Learned estimates of DFT results.

- Pb2AgIO6 (P21/c), (100) surface plane, from the bulk band edges: ML-HSE ionization potential 5.88 eV
- In3Nb3Ba2O16 (Cmmm), (331) surface plane, from the bulk band edges: ML-HSE ionization potential 6.62 eV
- VCu3TeS3 (R3m), (11-20) surface plane, from the bulk band edges: ML-r²SCAN ionization potential 4.46 eV
- MnMoF6 (P-1), (10-2) surface, from the bulk band edges: ML-HSE ionization potential 7.39 eV
- Ba24Sr10MnAl2O38 (R3m), (10-11) surface, from the bulk band edges: ML-r²SCAN ionization potential 2.67 eV
- Co12Al4CaSe3S16 (Pnma), (101) surface plane, from the bulk band edges: ML-r²SCAN+rVV10 ionization potential 5.39 eV
- NiCaO3 (P63/mmc), (10-12) surface plane, from the bulk band edges: ML-r²SCAN+U ionization potential 6.83 eV
- α-copper(II) pyroarsenate, (11-1) surface plane, from the bulk band edges: ML-r²SCAN ionization potential 7.41 eV